Learned estimates of DFT results for materials that may not exist (not first-principles results)

Calculations on a-Hf$_{14.5}$Mg$_{14.5}$Zr$_{9.2}$O$_{61.8}$ with ML-r2SCAN+rVV10 (remark: a learned potential made the glass) yield a formation energy of -3.47 eV/atom.